Estimates, from a fitted model

For each compound: ML-estimated static dielectric constant; ML-estimated formation enthalpy [eV/atom]; ML-estimated bulk modulus [GPa]
EuCoO3 is 19.8 -2.42 177
In4Co2NiSe10 is 15.3 -0.52 42.9
monoclinic Ca$_{3}$MoO$_{6}$ (No. 14) is 20.8 -2.93 127
YTaTi3Zn4O14 is 38.1 -2.84 176
tetragonal Eu$_{2}$Zr$_{2}$O$_{5}$Se$_{2}$ (No. 139) is 21.2 -3.16 120
PbPt$_{0.25}$Sn$_{0.75}$Se$_{3}$ is 48.3 -0.44 38.6
EuTiTaS$_{6}$ is 36.0 -1.51 50
tetragonal Sc$_{2}$CuO$_{4}$ (No. 139) is 15.8 -2.97 157
monoclinic CeAl$_{3}$B$_{4}$O$_{12}$ (No. 15) is 9.6 -3.19 171
Ce2Ti7Cl2O17 is 25.5 -3.27 114
PSe$_{2}$F is 7.1 -0.78 11.6
GdBiO$_{3}$ is 26.7 -2.51 86
TmAgMoWO8 is 14.2 -2.29 109
tetragonal NiCd$_{5}$O$_{8}$ (No. 119) is 13.8 -1.15 145
Ba4Ru3O10 (Cmce) is 39.1 -2.17 117
BVO$_{4}$ is 7.2 -2.42 34.4
Ca$_{4}$GdSc$_{3}$O$_{10}$ is 18.7 -3.65 134
CdReCl6 is 6.0 -0.97 19.0
K$_{0.7}$Cs$_{0.3}$F is 6.4 -2.93 29.8
Ca4LaB3Te10 (Cm) is 13.3 -0.94 29.8
H$_{0.1}$Li$_{2.9}$N is 9.5 -0.44 46.5
Al2Ge4Eu3S14 (P321) is 10.2 -1.26 43.2
Zr$_{0.25}$Mn$_{0.025}$Hf$_{0.25}$Pt$_{0.225}$Pb$_{0.25}$O$_{2}$ is 22.1 -2.29 184
Ca6Sb6Se17 (P212121) is 27.1 -1.02 35.8